| Formula | Symmetry | System | Theory | Remark | Result |
|---|---|---|---|---|---|
| Cu3NbSe4 | P-43m | Nb migration by the vacancy mechanism, charge: 2, path: the easiest | ML-HSE06 on a learned potential's paths | - | migration energy barrier 1.69 eV |
| PtMgBaSe$_4$ | #1 | - | ML-hybrid DFT (HSE06) | - | estimated band gap 1.34 eV |
| Ni$_3$Ga$_{13}$ZnAl$_4$Ti$_3$ | #119 | - | ML-DFT-PBEsol | - | B$_0$ 112 GPa |
| ordered Mg$_{0.4}$Cd$_{0.6}$Se$_{0.2}$S$_{0.8}$ | #119 | selenium-site nitrogen, at the allowed chemical potentials that minimize its formation energy | ML-r2SCAN+rVV10 with HSE06 band edges | further charges may be stable | formation energy ΔE$_f$ with the Fermi level at the center of the bandgap 2.61 eV |